Estimates, from a fitted model

For each compound: ML-estimated enthalpy of formation [eV/atom]; ML-estimated thermal conductivity [W/(m K)]
CSeBrF3 | -1.03 1.06
Ga2Pd (#225) | -0.51 59
CoH7C7F5 | -0.70 2.24
LiAlF4 | -3.72 7.0
MoLa2Li2SeO9 | -2.56 1.37
Co0.96Ni0.04Se0.89 | -0.34 3.57
Al2F2O4Pt (Pnma) | -2.59 8.2
Si2Rh | -0.50 42.1
TiGe2O | -1.21 9.6
K3Zn2Au7F28 | -1.67 1.09
KLi2PSO3 | -2.31 1.60
AgMn | 0.02 46.7
Rh2AlHoCaO7 | -2.52 2.82
TlCl3 | -0.82 0.77
Hg5O3 | -0.39 1.61
HgCsSmS3 | -1.49 0.71
AgTa2LaO7 (#142) | -2.91 1.31
GdEu2BrO4 | -3.36 3.43
Ru2Mg | -0.01 19.0
Mo5Bi4LiKO22 | -1.83 1.20
Er4Al23Pd6 | -0.60 28.8
PPb3 | -0.07 9.5
WPb3O6 | -1.62 1.05
K2MnSO5 (C2/c) | -2.06 1.59